Machine-learning estimates, not calculations

With surrogate HSE06, we obtain for the first-neighbour pair formed by the Zr_Si substitutional defect and As substituting for N in beta-Si3N4 a binding energy at E_F = mid-gap of -0.04 eV.